Rough figures, taken from calculations and perturbed at random

| Compound | Symmetry | System | Functional | Remark | Result |
|---|---|---|---|---|---|
| monoclinic HfO2 | - | In on Hf's site next to Ta on Hf's site | approximate HSE06 | - | stabilization energy of the pair in In_Hf(-1) + Ta_Hf(-1) → In_Hf–Ta_Hf(-2) -0.25 eV |
| α-quartz SiO2 | - | single As atom replacing Si next to C at a site normally held by O | approximate HSE06 | As_Si–C_O can rearrange into a lower defect | pair binding energy at total charge -1 2.32 eV |
| zinc-blende GaAs | - | nearest-neighbor pair of C replacing an As atom and C in place of one As atom | approximate HSE06 | - | binding energy (positive if they attract) (Fermi level at mid-gap) -0.89 eV |
| bixbyite In2O3 | - | nearest-neighbour configuration of substitutional F on the O site and C occupying one O site | approximate HSE06 | - | binding energy (positive if they attract) (Fermi level at the conduction band's bottom) 0.55 eV |
| β-Ga2O3 | - | nearest-neighbor pair of Zn on the Ga site and a Cl_O substitution | approximate HSE06 | - | binding energy (Fermi level at the conduction band's bottom) 1 eV |
| 2H-WSe2 | - | substitutional P on the Se site as a nearest neighbour of substitutional Mo on the W site | approximate HSE06 | - | binding energy associated with Mo_W(0) + P_Se(0) → Mo_W–P_Se(0) -0.05 eV |
| wurtzite GaN | - | complex of an extra F atom between lattice sites and Cd substituting for Ga at nearest-neighbour separation | approximate HSE06 | Cd_Ga–F_i can rearrange into a lower defect; F_i can rearrange into a lower defect | binding energy (positive if they attract) (between neutral defects) 1.43 eV |
| antiferrodistortive SrTiO3 | - | F substituting for O next to Sc on the Ti site | approximate HSE06 | sensitive to the host's soft mode; the perfect host can distort, which the reference lacks | binding energy of the complex formed via F_O(+1) + Sc_Ti(-1) → F_O–Sc_Ti(0) -0.13 eV |
| diamond cubic Si | - | interstitial oxygen beside a platinum atom occupying a silicon site | approximate HSE06 | - | binding energy in the neutral charge state 1.06 eV |
| α-Ge | - | 1NN complex of the P-on-Ge substitution with P substituting for Ge | approximate HSE06 | - | charge-conserving binding energy for P_Ge(+1) + P_Ge(+1) + 2 e⁻ → P_Ge–P_Ge(0) 0.16 eV |
| rock-salt MgO | - | Na_Mg-Ti_Mg complex | approximate HSE06 | - | binding energy (attraction positive) for Na_Mg(-1) + Ti_Mg(0) → Na_Mg–Ti_Mg(-1) -0.15 eV |
| zinc-blende InP | F-43m | Cd on In's site next to O on P's site | approximate HSE06 | - | stabilization energy of the pair in Cd_In(-1) + O_P(+1) → Cd_In–O_P(0) 0.81 eV |
| zinc-blende SiGe | F-43m | F_i-H_i pair, an ordered alloy | approximate HSE06 | F_i can rearrange into a lower defect | binding energy (positive if they attract) (Fermi level at the conduction band's bottom) 0.1 eV |
| bixbyite Y2O3 | - | Al on Y's site next to Ca on Y's site | approximate HSE06 | - | binding energy (positive if they attract) (between neutral defects) 0.39 eV |
| zinc-blende BAs | - | vacant As site directly beside one Be atom in place of a host B atom | approximate HSE06 | Be_B–v_As can rearrange into a lower defect; v_As(0) can rearrange into a lower defect | binding energy for E_F pinned at mid-gap 0.94 eV |
| alpha-Al2O3 | R-3c | Ti on the Al site next to Zn at an Al site | approximate HSE06 | - | binding energy (positive if they attract) (Ti_Al(0) + Zn_Al(-1) → Ti_Al–Zn_Al(-1)) 0.43 eV |
| CaF2 | Fm-3m | V_Ca vacancy paired with interstitial H | approximate HSE06 | the host may rearrange around v_Ca–H_i(+1); the host may rearrange around v_Ca(0) | energy lowering upon pairing, v_Ca(0) + H_i(+1) → v_Ca–H_i(+1) 1.42 eV |
| hexagonal La2O3 | - | interstitial H next to interstitial O | approximate HSE06 | - | neutral-state association energy 2.64 eV |
| bulk 2H-WS2 | - | substitutional N on the S site directly beside N occupying one S site | approximate HSE06 | N_S–N_S(-2) has its parts in two layers | binding energy (positive if they attract) (N_S(-1) + N_S(-1) → N_S–N_S(-2)) -0.2 eV |
| monoclinic ZrO2 | - | substitutional Ga on the Zr site as a nearest neighbour of one Ge atom in place of a host Zr atom | approximate HSE06 | - | binding energy (positive if they attract) (between neutral defects) -0.22 eV |
| zincite (ZnO) | - | Sn on Zn's site next to a vacancy of O | approximate HSE06 | - | binding energy evaluated at the conduction band's bottom 0.64 eV |
| zinc-blende AlAs | - | nearest-neighbor pair of a H_i interstitial and a vacancy on the Al site | approximate HSE06 | v_Al–H_i can rearrange into a lower defect; v_Al can rearrange into a lower defect | binding energy (positive if they attract) (v_Al(0) + H_i(+1) → v_Al–H_i(+1)) 0.93 eV |
| rutile GeO2 | - | fluorine substituting for oxygen paired with an oxygen vacancy | approximate HSE06 | - | association energy for F_O(+1) + v_O(0) + e⁻ → F_O–v_O(0) 0.23 eV |
| cubic Sc2O3 | Ia-3 | N on O's site next to N on O's site | approximate HSE06 | - | charge-conserving binding energy for N_O(-1) + N_O(-1) → N_O–N_O(-2) -0.5 eV |